- Ti₈Pt₃Ag (P4/mmm, No. 123): ML-r²SCAN ωp 3.77 eV